Surrogate-model predictions

surrogate r²SCAN+rVV10 run on rutile CoF2(100) with an orthorhombic SrCaSi(100) overlayer finished: work of separation = 1.6 J m⁻²
surrogate r²SCAN+rVV10 run on Sb(0001)–ZrSiO4(101) interface (remark: this method failed a lab check: a work of adhesion's change between two substrates) finished: work of separation = 0.4 J m⁻²